Crystal & Method & Predicted band gap E_g of Hg₀.₄₃₇₅Cd₀.₂₅Mg₀.₃₁₂₅Te [eV] \\
\hline
Hg₀.₄₃₇₅Cd₀.₂₅Mg₀.₃₁₂₅Te–CdMgTe (Cd fraction 0.75) heterointerface, (001) orientation, at the in-plane lattice constant of CdTe & ML-HSE06 + spin-orbit coupling & 0.97 \\